formula & symmetry & method & energy of formation [eV per atom] \\
\hline
Ba$_2$InAs$_2$F & P2$_1$2$_1$2$_1$, no. 19 & ML-r2SCAN+rVV10 & -1.86 \\
Ag(LuF4)Cl & P4/nmm & ML-r2SCAN & -2.83 \\
LuAl$_4$Cr$_4$Te$_4$ & P$\bar{3}$m1, no. 164 & ML-r2SCAN & -0.36 \\
AuCo$_2$In & Fm$\bar{3}$m, no. 225 & ML-r2SCAN & 0.16 \\
Ti7SiO16 & Pmmn & ML-r2SCAN & -3.25 \\
MnRu2S5 & Pca21 & ML-r2SCAN+rVV10 & -0.68 \\
ScCu$_2$Ga$_3$ & Immm, no. 71 & ML-r2SCAN & -0.35 \\
NaMgInO$_3$ & Imm2, no. 44 & ML-r2SCAN+rVV10 & -2.25 \\
Nb6Si8P4Ru3 & Fddd & ML-r2SCAN+rVV10 & -0.70 \\
Y3ThPd8 & Pmm2 & ML-r2SCAN & -0.89 \\
Sc3BiS6 & Ia-3 & ML-r2SCAN & -1.71 \\
Sr6MgHf(BO3)6 & P21 & ML-BEEF-vdW & -2.98 \\
CoAl$_2$GaSi$_5$ & P6/mmm, no. 191 & ML-r2SCAN & 0.02 \\
Ba3Sb3F & Imm2 & ML-r2SCAN & -1.73 \\
Se$_{20}$H$_{14}$O$_2$S$_2$ & P$\bar{1}$, no. 2 & ML-r2SCAN+rVV10 & -0.17 \\
Co$_2$MnF$_7$ & C2/m, no. 12 & ML-r2SCAN+U & -2.49 \\